- non-crystalline S₀.₅As₀.₂₆Se₀.₂₄: ML-r2SCAN with HSE06's shift (remark: a learned potential made the glass; this method failed a lab check) estimated Tauc gap energy ET 1.9 eV
- C₂₂H₄₂Si₂ (P-1): ML-HSE06 estimated band gap 4.8 eV
- VNi₃Rh₂₁W₇ (P4mm): ML-r2SCAN, from the Fermi surface mean plasma energy ħω_p 3.8 eV
- amorphous Te72Sc28 oxynitride with 11% N: ML-r²SCAN (remark: a learned potential made the glass) E_form -1.8 eV/atom
- MgTiO3 (R-3): ML-r²SCAN (remark: without LO-TO splitting) highest Γ-point phonon frequency 716 cm⁻¹
- P₄O₆S₄ (I-4c2): ML-r²SCAN hole eff. mass 4 m_0
- CaMnO(SeO3) (P21/c): ML-r2SCAN+U formation energy per atom -2.0 eV/atom
- CaZn7Se8 (F-43m): ML-r2SCANh (remark: without LO-TO splitting) highest Γ-point phonon frequency 262 cm⁻¹
- Ca₂MnAs₂ (Cmc2₁): ML-r²SCAN isotopically pure average lattice thermal conductivity at 300 K (r2SCAN, BTE) 3.0 W m⁻¹ K⁻¹
- CaLaAgSe₂S (P2₁): ML-r2SCAN and r2SCAN+rVV10 εs 16
- Y₂Te₄SeS (P3m1): ML-r2SCAN+rVV10 (remark: without LO-TO splitting) highest Γ-point phonon frequency 266 cm⁻¹
- Pm-3m NdZn(100) on Fm-3m KCl(100): ML-r2SCAN+rVV10 with HSE06 band edges (remark: this method failed a lab check; 4f levels left out) electron Schottky barrier 1.2 eV
- P-3m1 ZrS2(0001) on R-3m BaSiF6(11-20): ML-r2SCAN+rVV10 (remark: this method failed a lab check) ideal work of separation (W_sep) 0.2 J m-2
- arsenene monolayer supported on Pb(111): ML-r2SCAN+rVV10 unrelaxed work of separation W_sep 0.4 J m-2
- C5H8Cu2N4 (Pna21): ML-HSE06 estimated band gap 3.8 eV
- B₂S₃ (Cm): ML-HSE06 estimated band gap 3.1 eV